{"formula": "RaK₂OBr₅", "sg": "I4mm", "xc": "ML-r2SCAN+U+rVV10", "effective hole mass [mₑ]": 2.9}
{"formula": "In(101) on Ta2B(101) (CuAl2 structure)", "xc": "ML-r2SCAN+rVV10", "remark": "this method failed a lab check", "interface separation energy [J m-2]": 2.9}
{"formula": "Sn₂InCa₃", "sg": "P6̄2m", "xc": "ML-r2SCAN", "ρ(300 K) [μΩ cm]": 60}
{"formula": "In₀.₆₈₇₅Ga₀.₃₁₂₅As/GaP₀.₀₆₂₅Sb₀.₉₃₇₅ heterostructure, strained to GaSb (001)", "xc": "ML-HSE06 + SOC", "remark": "this method failed a lab check", "VBO (In₀.₆₈₇₅Ga₀.₃₁₂₅As relative to GaP₀.₀₆₂₅Sb₀.₉₃₇₅) [eV]": -0.4}
{"formula": "C₁₀H₉NO", "sg": "P2₁", "xc": "ML-r2SCAN+rVV10", "mean κ_lat at 300 K with no phonon–isotope scattering (r2SCAN phonon BTE) [W/(m K)]": 1.8}
{"formula": "Ga₅RuSc₆", "sg": "Cmmm", "xc": "ML-r2SCAN", "plasma frequency [eV]": 2.7}
{"formula": "CaCo2O4", "sg": "Pnma", "case": "Ca on Co's site, in the growth that favours it most", "xc": "ML-r2SCAN with HSE06 band edges", "remark": "further charges may be stable", "formation energy ΔE_f with the Fermi level at the center of the bandgap [eV]": 2.4}
{"formula": "Pd solute in hcp Co at 500 K", "xc": "ML-r2SCAN", "grain boundary segregation free energy [eV]": -0.3}
{"formula": "Nb2VS10", "sg": "P21212", "xc": "ML-HSE06 with spin-orbit coupling where it matters, averaged at 300 K", "avg. m_h* at the HSE06 level [mₑ]": 4}
{"formula": "bilayer NbRuBr₄", "xc": "ML-r2SCAN+rVV10", "remark": "this method failed a lab check", "separation energy per unit area [J m-2]": 0.24}
{"formula": "Cs3Al3OSe4S", "sg": "P-1", "case": "As on S's site, in the growth that favours it most", "xc": "ML-r2SCAN with HSE06 band edges", "remark": "further charges may be stable", "formation energy ΔE_f with the Fermi level at the center of the bandgap [eV]": 0.8}
{"formula": "Ti(0001) on RuO2(100) (rutile structure)", "xc": "ML-r2SCAN+rVV10", "remark": "this method failed a lab check", "interface separation energy [J m-2]": 6.3}
{"formula": "glassy silicon tantalum yttrium aluminum oxide (Si₀.₄₂Ta₀.₂₆Y₀.₂Al₀.₁₂O₁.₉₇)", "xc": "an ML model of a learned potential", "mass density [g/cc]": 4.4}
{"formula": "amorphous Hf56Mo44 oxide", "xc": "ML-r2SCAN+rVV10", "remark": "a learned potential made the glass", "Young's modulus of elasticity [GPa]": 83}
{"formula": "In₀.₄₃₇₅Al₀.₁₈₇₅Ga₀.₃₇₅As₀.₅Sb₀.₅/In₀.₁₈₇₅Al₀.₇₅Ga₀.₀₆₂₅As₀.₂₅Sb₀.₇₅ heterostructure, strained to In₀.₇₅Al₀.₂₅As (001)", "xc": "ML-HSE06 + SOC", "remark": "this method failed a lab check", "VBO (In₀.₄₃₇₅Al₀.₁₈₇₅Ga₀.₃₇₅As₀.₅Sb₀.₅ relative to In₀.₁₈₇₅Al₀.₇₅Ga₀.₀₆₂₅As₀.₂₅Sb₀.₇₅) [eV]": 0.1}
{"formula": "amorphous Ta63Zr33Ge4 oxide", "xc": "ML-r2SCAN+rVV10", "remark": "a learned potential made the glass", "formation energy relative to the pure elements [eV/atom]": -3.2}
{"formula": "GaSc₂CuO₅", "sg": "P6̄m2", "xc": "ML-r2SCAN", "mean κ_lat at 300 K with no phonon–isotope scattering (r2SCAN phonon BTE) [W/(m K)]": 18}
{"formula": "GaNi₆Ge", "sg": "Fm3̄m", "xc": "ML-r2SCAN+D4", "modulus of elasticity in shear [GPa]": 99}
{"formula": "LaPt₂/InGaAs₂(110) metal-semiconductor junction", "xc": "ML-r2SCAN with HSE06 band edges", "remark": "this method failed a lab check", "barrier height Φ_Bn [eV]": -0.1}
{"formula": "glassy Ge-Te-S (39 at.% Te and 14 at.% S, balance Ge)", "xc": "ML-r2SCAN+rVV10", "remark": "a learned potential made the glass", "mass density [g/cc]": 5.1}
{"formula": "La₃Mo₂(151) surface", "sg": "Cmcm", "xc": "ML-r2SCAN", "E_vac − E_F [eV]": 2.7}
{"formula": "MgI₂ (magnesium iodide)", "sg": "P3̄m1", "case": "(0001)-oriented surface, from the bulk band edges", "xc": "ML-r2SCAN+rVV10", "ionization potential (IP) [eV]": 6.6}
{"formula": "glassy strontium silicon tantalum oxide (Sr₀.₄₄Si₀.₂₉Ta₀.₂₇O₁.₆₉₅)", "xc": "an ML model of a learned potential", "mass density [g/cc]": 5.0}
{"formula": "ZnS(110) (F4̄3m)/AuSn(0001) (P6₃/mmc) interface", "xc": "ML-r2SCAN+rVV10", "remark": "this method failed a lab check", "work of separation per unit area [J m-2]": 0.8}